Estimates, from a fitted model

For each compound: ML-estimated ionisation potential [eV]; ML-estimated band gap [eV]; ML-estimated formation enthalpy [eV/atom]; ML-estimated bulk modulus K [GPa]
Sn2BiF7 7.06 3.45 -2.31 31.5
ZrS0.86Se1.14 6.48 1.38 -1.62 36.9
K3Sb2I9 5.93 2.00 -0.88 12.6
Cs2AgBiBr2.8I3.2 6.15 2.06 -1.10 20.8
HgCSN 6.80 3.24 0.26 16.3
Zn1.65C0.35N2 5.91 2.77 -0.10 113
Nd2RuN2O10 7.01 2.41 -1.72 75
Al0.31Ga0.69As 5.61 1.83 -0.48 75